# Estimates from a network trained on simulations (not simulated directly)

ML-DFT (r2SCAN) gives a neutral vacancy on the Se sublattice in B₂MgSe₄ (space group I4̄) (in the selenium-rich limit) a formation enthalpy of 3.3 eV.
ML-DFT (r2SCAN) predicts that a neutral vacancy on the In sublattice in Gd₃InN₄ (space group R3̄m) (in the indium-rich limit) has a formation enthalpy of 4.0 eV.
ML-DFT (r2SCAN) gives a neutral vacancy on the O sublattice in InLa₂OSr (space group P4/mmm) (in the oxygen-rich limit) a formation enthalpy of 7.0 eV.
ML-DFT (r2SCAN) predicts that a neutral vacancy on the Ir sublattice in Ir₂PtSc₃ (space group P4/mmm) (in the iridium-rich limit) has a formation enthalpy of 1.8 eV.
ML-DFT (r2SCAN) predicts that a neutral O vacancy in Mn4Pt6O15 (space group Pc) (O-rich) has a formation enthalpy of 2.2 eV.
ML-DFT (r2SCAN) gives a neutral vacancy on the O sublattice in In₂₄O₇₂RhSi₂₃ (space group C2) (in the oxygen-rich limit) a formation enthalpy of 3.8 eV.
ML-DFT (r2SCAN) gives a neutral O vacancy in SNiO2 (space group P4/mmm) (O-rich) a formation enthalpy of 2.8 eV.
ML-DFT (r2SCAN) predicts that a neutral vacancy on the N sublattice in MgNSnZr (space group P6₃mc) (in the nitrogen-rich limit) has a formation enthalpy of 4.1 eV.
ML-DFT (r2SCAN) predicts that a neutral vacancy on the Se sublattice in GdKSe₂ (space group P6₃/mmc) (in the selenium-rich limit) has a formation enthalpy of 4.9 eV.
ML-DFT (r2SCAN) gives a neutral O vacancy in Nb12WO33 (space group C2) (O-rich) a formation enthalpy of 4.0 eV.
ML-r2SCAN+U predicts that a neutral vacancy on the Mn sublattice in BaMn₂O₅Sc (space group P4/mmm) (in the manganese-rich limit) has a formation enthalpy of 2.9 eV.
ML-DFT (r2SCAN) predicts that a neutral Zn vacancy in BaZnSi (space group I41md) (Zn-rich) has a formation enthalpy of 1.1 eV.
ML-DFT (r2SCAN) predicts that a neutral vacancy on the N sublattice in N₄Sc₅Zr (space group P2/m) (in the nitrogen-rich limit) has a formation enthalpy of 4.7 eV.
ML-r2SCAN+rVV10 gives a neutral vacancy on the Mn sublattice in MnTe₃Y₄ (space group R3̄m) (in the manganese-rich limit) a formation enthalpy of 0.2 eV.
ML-r2SCAN+rVV10 gives a neutral O vacancy in Cd2ZnTe2O (space group Cmc21) (O-rich) a formation enthalpy of 3.4 eV.
ML-r2SCAN+rVV10 gives a neutral vacancy on the Mg sublattice in magnesium indium sulfide (space group P4₁22) (in the magnesium-rich limit) a formation enthalpy of 6.1 eV.
ML-DFT (r2SCAN) predicts that a neutral vacancy on the Pt sublattice in Al₅Pt₃ (space group I4/m) (in the platinum-rich limit) has a formation enthalpy of 2.7 eV.
ML-DFT (r2SCAN) gives a neutral vacancy on the O sublattice in calcium pyroarsenate (space group P2₁/c) (in the oxygen-rich limit) a formation enthalpy of 2.0 eV.
ML-DFT (r2SCAN) gives a neutral vacancy on the O sublattice in magnesium gallate (space group Fd3̄m) (in the oxygen-rich limit) a formation enthalpy of 5.8 eV.
ML-DFT (r2SCAN) gives a neutral vacancy on the C sublattice in C₃Ti₂Y (space group Immm) (in the carbon-rich limit) a formation enthalpy of -0.2 eV.
ML-r2SCAN+rVV10 predicts that a neutral Hf vacancy in HfS2 (space group P63/mmc) (Hf-rich) has a formation enthalpy of 8.5 eV.
ML-DFT (r2SCAN) gives a neutral vacancy on the Ni sublattice in B₇NiTa₃ (space group Cmcm) (in the nickel-rich limit) a formation enthalpy of 0.8 eV.
ML-DFT (r2SCAN) gives a neutral vacancy on the N sublattice in N₄NaSi₆ (space group Cc) (in the nitrogen-rich limit) a formation enthalpy of 4.4 eV.
ML-r2SCAN+rVV10 gives a neutral vacancy on the S sublattice in HfS₅Tb₂ (space group R3) (in the sulfur-rich limit) a formation enthalpy of 4.2 eV.
ML-DFT (r2SCAN) predicts that a neutral vacancy on the Zn sublattice in SnTe₄Tl₂Zn (space group I4̄2m) (in the zinc-rich limit) has a formation enthalpy of 1.9 eV.
ML-DFT (r2SCAN) predicts that a neutral vacancy on the Sr sublattice in CaF₁₆Sn₂Sr₂Zn (space group P1̄) (in the strontium-rich limit) has a formation enthalpy of 15.2 eV.
ML-DFT (r2SCAN) gives a neutral Ge vacancy in Mg2Ge3O8 (space group P4332) (Ge-rich) a formation enthalpy of 10.1 eV.
ML-DFT (r2SCAN) gives a neutral N vacancy in HfSc2N2 (space group Immm) (N-rich) a formation enthalpy of 4.7 eV.
ML-DFT (r2SCAN) predicts that a neutral vacancy on the Mg sublattice in F₇GaMgNa₂ (space group Imma) (in the magnesium-rich limit) has a formation enthalpy of 13.8 eV.
ML-DFT (r2SCAN) predicts that a neutral vacancy on the Se sublattice in AuLa₂Rb₃Se₄ (space group R3̄m) (in the selenium-rich limit) has a formation enthalpy of 4.9 eV.
ML-DFT (r2SCAN) predicts that a neutral vacancy on the O sublattice in LuNa₅O₁₆W₄ (space group P6₃/m) (in the oxygen-rich limit) has a formation enthalpy of 5.2 eV.
ML-r2SCAN+rVV10 predicts that a neutral Ag vacancy in Ba3Ag2S4 (space group C2/m) (Ag-rich) has a formation enthalpy of 0.8 eV.